# Neural-network predictions for possibly hypothetical materials

Ga₂SnTeF₇ in R3̄c was studied in ML-HSE06, where its predicted E_gap equals 1.00 eV. the TiLaN(001) surface in P4/nmm was studied in ML-BEEF-vdW, on RPBE's structures, where its E_ads(O) from BEEF-vdW equals -2.76 eV. NiZnN₂ in Cmcm was studied in ML-r²SCAN, where its incompressibility equals 134 GPa. Within ML-r²SCAN, BaRaTa₄O₁₂ in P3̄1c is found to have a ΔEf of -3.23 eV atom⁻¹.